Estimated by a model fitted to DFT

4H-SiC (space group P63mc, #186), Ga-for-Si substitution adjacent to a vanadium-for-Si substitution | ML-estimated HSE06 | binding energy (positive if they attract) (Ga_Si(-1) + vanadium_Si(-1) → Ga_Si–vanadium_Si(-2)) -0.48 eV
ferroelectric orthorhombic HfO2, Co_i interstitial beside substitutional Ta on the Hf sublattice | surrogate HSE06 | binding energy (positive if they attract) (Ta_Hf(-1) + Co_i(-1) → Ta_Hf–Co_i(-2)) 0.84 eV
wurtzite GaN, +1 state of mobile interstitial Ag | estimated r2SCAN | migration barrier 0.72 eV
wurtzite AlN, As_N-K_i complex | surrogate HSE06 (remark: shallow levels aren't counted) | +4/+3 level below the conduction band minimum 5.47 eV